Estimates, from a fitted model

# ML-estimated high-frequency relative permittivity; ML-estimated total thermal conductivity [W/(m K)]
B2Te3 8.6 6.7
Ga₂SbS (I4̄2d) 10.5 5.2
K₂Cr₅F₁₇ 2.24 2.34
Sm2CuS4 7.7 1.26
Br₁₃CsSe₃ 5.1 0.479
Sn₂Bi₂Te₄S 30.5 0.459
Ga₀.₃₉PIn₀.₆₁ 9.2 14.1
SnTe₂Se₆ (C2/m) 15.5 0.83